Estimated by a model fitted to DFT

Calculations on the tetragonal Ta2B (211)/tetragonal BaZrN2 (001) interface with ML-estimated r2SCAN+rVV10 (remark: this method failed a lab check: work of separation) yield a work of interfacial separation of 1.6 J/m².